Estimated by a model fitted to DFT

compound	method	remark	work of separation W_sep [J/m^2]
R-3m Sb(0001) on Fd-3m YPt2(110)	ML-predicted r2SCAN+rVV10	-	1.8
I4/mmm NbPd₃(101)/I4/mcm Pt₃Ge(101)	ML-predicted r2SCAN+rVV10	-	4.7
P-31m Ta2N(10-10) on I4/mcm Ba3SiO5(112)	ML-predicted r2SCAN+rVV10	this method failed a lab check: work of separation	1.1
Fd3̄m SrPd₂(100)/Fd3̄m YNi₂(100)	ML-predicted r2SCAN+rVV10	-	2.5
Aea2 Si2CN4(100) on F-43m TiCoSb(110)	ML-predicted r2SCAN+rVV10	-	1.6
P4₂/mnm V₈N(100)/P4/mmm TaRu(101)	ML-predicted r2SCAN+rVV10	-	5.6
Pm3̄m ScPt(110)/I4/mmm Sr₂ZnN₂(001)	ML-predicted r2SCAN+rVV10	this method failed a lab check: work of separation	1.2
Sn(100)–NaTaO₃(120) (orthorhombic perovskite type) interface	ML-predicted r2SCAN+rVV10	this method failed a lab check: a work of adhesion's change between two substrates	0.4
R-3c GaF3(10-14) on Pnma ThS2(011)	ML-predicted r2SCAN+rVV10	-	1.6
P6/mmm TaB₂(101̄2)/Fmmm Cs₂P₃(111)	ML-predicted r2SCAN+rVV10	this method failed a lab check: work of separation	1.5
Ce(001)–VB(111) (CrB type) interface	ML-predicted r2SCAN+rVV10	this method has passed no lab check, and failed one on pairs that react	3.3
R-3m MoB2(10-14) on P63/mmc LaSeF(10-12)	ML-predicted r2SCAN+rVV10	this method failed a lab check: work of separation	1.2
Fm3̄m Rh(110)/Fd3̄m LiGa(111)	ML-predicted r2SCAN+rVV10	-	3.5
Pm3̄m LaPd₃(111)/Pmmn Ag₃Sn(100)	ML-predicted r2SCAN+rVV10	-	2.3
Fm3̄m PtIn₂(111)/P6̄m2 WC(101̄1)	ML-predicted r2SCAN+rVV10	-	2.7
P6/mmm YCo₅(112̄1)/Pm3̄n V₃Si(110)	ML-predicted r2SCAN+rVV10	-	4.5
Pm3̄m VRh₃(100)/I4/mmm NbGa₃(101)	ML-predicted r2SCAN+rVV10	-	4.2
Rh(111)–YB₂(101̄1) (aluminium diboride type) interface	ML-predicted r2SCAN+rVV10	this method has passed no lab check, and failed one on pairs that react	4.3
P4₂/mnm Bi₂MgO₆(110)/Cmc2₁ BaMgF₄(010)	ML-predicted r2SCAN+rVV10	-	0.5
Pm3̄m ScF₃(110)/R3̄c AlF₃(101̄4)	ML-predicted r2SCAN+rVV10	-	1.6
Co(0001)–MoB₂(101̄4) (rhombohedral MoB₂ type) interface	ML-predicted r2SCAN+rVV10	this method has passed no lab check, and failed one on pairs that react	4
Fd3̄m Si(100)/Cmcm InI(010)	ML-predicted r2SCAN+rVV10	-	0.8
Fm3̄m Ni(110)/Pnma Sb₂Se₃(100)	ML-predicted r2SCAN+rVV10	this method failed a lab check: work of separation	2.1
P6₃/mcm Zr₅Si₃(0001)/I4/mmm Y₂BiO₂(101)	ML-predicted r2SCAN+rVV10	-	2.3